Q: What does ML-r2SCAN+rVV10 give for a fcc Ni (100)/cubic BaSnO₃ (110) stack (remark: this method failed a lab check)?
A: The work per unit area to separate the interface into two free surfaces is 2.11 J/m².

Task: estimate the ML-r2SCAN+rVV10 result for P63/mmc Ti(0001) on R-3m RbLaS2(10-14), fit 2 (remark: this method failed a lab check).
Answer: work per unit area to separate the interface into two free surfaces 1.35 J/m²

Q: What does ML-r2SCAN+rVV10 give for Fm-3m Cu(100) on P-3m1 SnSe2(0001) (remark: this method failed a lab check)?
A: The work per unit area to separate the interface into two free surfaces is 1.66 J/m².

Task: estimate the ML-r2SCAN+rVV10 result for Fm-3m YP(100) on I4/mmm Pt2Si(112) (remark: this method failed a lab check).
Answer: work per unit area to separate the interface into two free surfaces 1.94 J/m²

Q: What does ML-r2SCAN+rVV10 give for a hexagonal Pr (0001)/cubic GaAs (100) stack, fit 2 (remark: this method failed a lab check)?
A: The work per unit area to separate the interface into two free surfaces is 2.73 J/m².

Task: estimate the ML-r2SCAN+rVV10 result for a rhombohedral Ga₂O₃ (011̄2)/tetragonal Ga₂Te₅ (100) stack, fit 3 (remark: this method failed a lab check).
Answer: work per unit area to separate the interface into two free surfaces 0.37 J/m²

Task: estimate the ML-r2SCAN+rVV10 result for a bcc Ta (110)/orthorhombic PtGe (101) stack (remark: this method failed a lab check).
Answer: work per unit area to separate the interface into two free surfaces 4.16 J/m²

Task: estimate the ML-r2SCAN+rVV10 result for a tetragonal Mn₂Au (001)/orthorhombic NiSi (001) stack (remark: this method failed a lab check).
Answer: work per unit area to separate the interface into two free surfaces 3.30 J/m²

Q: What does ML-r2SCAN+rVV10 give for a MAX-phase Ti₂GaN (0001)/cubic Ca (111) stack (remark: this method failed a lab check)?
A: The work per unit area to separate the interface into two free surfaces is 2.35 J/m².

Q: What does ML-r2SCAN+rVV10 give for a cubic SrCl₂ (110)/SiC (110) [F4̄3m] stack (remark: this method failed a lab check)?
A: The work per unit area to separate the interface into two free surfaces is 0.71 J/m².

Q: What does ML-r2SCAN+rVV10 give for I41/amd Sn(100) on P4/mmm TiAlN2(001) [rock salt (100)] (remark: this method failed a lab check)?
A: The work per unit area to separate the interface into two free surfaces is 1.47 J/m².

Task: estimate the ML-r2SCAN+rVV10 result for an ε-GaSe (0001)/bcc V (100) stack (remark: this method failed a lab check).
Answer: work per unit area to separate the interface into two free surfaces 2.21 J/m²